At the ML-r2SCAN level, Ti2Ta2N3 (I4/m) shows a Re(ε) at 633 nm of -3.

According to ML-r2SCAN, Al4Fe5Si2Ni5 (P2_1/c) has a Re(ε) at 633 nm of -1.

According to ML-r2SCAN, Mg2GaMn (P2_1/m) has a Re(ε) at 633 nm of -7.

According to ML-r2SCAN, TiOsP (P-62m) has a Re(ε) at 633 nm of 11.

At the ML-r2SCAN+rVV10 level, Sr6RhIr (Amm2) shows a Re(ε) at 633 nm of -3.

According to ML-r2SCAN, MgTiPdPt (R-3m) has a Re(ε) at 633 nm of -3.

At the ML-r2SCAN level, BeFe2AsO3 (Cmm2) shows a Re(ε) at 633 nm of 4.

According to ML-r2SCAN, Zr5Mg2 (P6_3/m) has a Re(ε) at 633 nm of -4.

At the ML-r2SCAN level, BaMnAg2SbIr4 (Cm) shows a Re(ε) at 633 nm of 2.

According to ML-r2SCAN, ZnPd4Si12 (Im-3) has a Re(ε) at 633 nm of -3.

At the ML-r2SCAN level, Sr2LiZr2Ga7Cu4 (I-42d) shows a Re(ε) at 633 nm of -1.

At the ML-r2SCAN level, Nb14SnMo14Pd2Pt (Pm) shows a Re(ε) at 633 nm of -5.

According to ML-r2SCAN+rVV10, Sn2Bi2Se3S (I4/mcm) has a Re(ε) at 633 nm of 13.

According to ML-r2SCAN, La4Zn3 (R-3m) has a Re(ε) at 633 nm of -5.

According to ML-r2SCAN, Sr15La2Al9Ga3Rh3 (R-3m) has a Re(ε) at 633 nm of -2.

According to ML-r2SCAN, Mg7Al12Zn21 (C2/m) has a Re(ε) at 633 nm of -31.